Surrogate-model predictions

ML-estimated HSE06 predicts that P in place of one Zn atom beside Ag replacing a Zn atom in zinc-blende ZnS has a reaction energy gain for Ag_Zn(-1) + P_Zn(+1) → Ag_Zn–P_Zn(0) of 0.66 eV.
estimated r2SCAN gives Na_i^+1 in ZrO2 (monoclinic) a kinetic barrier to long-range diffusion of 2.34 eV.
estimated HSE06 gives a complex of an Y_Ga substitution and a H interstitial in wurtzite GaN (space group P63mc) (remark: shallow levels aren't counted) a CBM-referenced depth of ε(+1/-1) of 0.37 eV.
ML-estimated HSE06 predicts that Hf on Zn's site next to interstitial Cr in zinc-blende ZnTe has a charge-neutral pair binding energy of 0.5 eV.